Machine-learning estimates, not calculations

At the estimated HSE06 level, a vacancy on the silicon site next to a cobalt interstitial in diamond cubic Si shows a binding energy (Fermi level at the conduction band's bottom) of 2.01 eV.
According to surrogate HSE06, the Ca_Zr-W_Zr pair in monoclinic ZrO2 has a binding energy (positive if they attract) (between neutral defects) of 5 eV.
According to estimated HSE06, As on O's site next to Re on Si's site in α-quartz SiO2 has a binding energy when E_F lies at the valence band's top of -1.07 eV.
At the surrogate HSE06 level, the C_O-Si_Be complex in wurtzite BeO shows a pair binding energy at total charge 0 of 4.68 eV.
According to ML-estimated HSE06, F on O's site next to interstitial Co in monoclinic HfO2 has a neutral-state association energy of 0.98 eV.
At the ML-predicted HSE06 level, a Cl_O substitution paired with a Sb_Ge substitution in rutile GeO2 shows a neutral-state association energy of -0.54 eV.
According to estimated HSE06, the Na_i defect and substitutional In on the Ga site on neighbouring sites in wurtzite GaN has a binding energy (positive if they attract) (In_Ga(0) + Na_i(+1) → In_Ga–Na_i(+1)) of 0.07 eV.
According to surrogate HSE06, the N_O substitutional defect adjacent to one Ta atom in place of a host La atom in rhombohedral LaAlO3 has a defect-pair binding energy for N_O(-1) + Ta_La(+2) → N_O–Ta_La(+1) of 0.91 eV.
According to surrogate HSE06, In on La's site next to N on O's site in hexagonal La2O3 (P-3m1) has a complex binding energy, In_La(-2) + N_O(-1) → In_La–N_O(-3) of -0.04 eV.
According to ML-predicted HSE06, La replacing a Ga atom beside Cl substituting for As in cubic GaAs has a binding energy (positive if they attract) (between neutral defects) of 0.71 eV.
At the estimated HSE06 level, a complex of the Na_Ca substitutional defect and B substituting for Ca at nearest-neighbour separation in fluorite CaF2 shows a charge-conserving binding energy for B_Ca(+2) + Na_Ca(0) → B_Ca–Na_Ca(+2) of 0.63 eV.
At the surrogate HSE06 level, Be at an interstitial site paired with a single Cl atom replacing S at nearest-neighbour distance in 2H-MoS2 (P63/mmc) shows a stabilization energy of the pair in Cl_S(0) + Be_i(0) → Cl_S–Be_i(0) of 0.43 eV.
According to ML-HSE06, La substituting for In as a nearest neighbour of a single Ag atom replacing In in bixbyite In2O3 has a charge-neutral pair binding energy of 0.28 eV.
At the ML-HSE06 level, Re on Zr's site next to Ta on Hf's site in HfZrO4 (Pc) (an ordered alloy) shows a binding energy of the complex formed via Re_Zr(-2) + Ta_Hf(-1) → Re_Zr–Ta_Hf(-3) of 0.39 eV.
According to surrogate HSE06, a nearest-neighbor pair of an extra, interstitial Be atom and substitutional As on the C sublattice in 4H-SiC has a binding energy (positive if they attract) (As_C(+1) + Be_i(+2) → As_C–Be_i(+3)) of -0.82 eV.
At the ML-predicted HSE06 level, Ge occupying one Al site in the first coordination shell of a single Fe atom replacing Al in alpha-Al2O3 (R-3c) shows a binding energy for Fe_Al(-1) + Ge_Al(+1) → Fe_Al–Ge_Al(0) of 0.64 eV.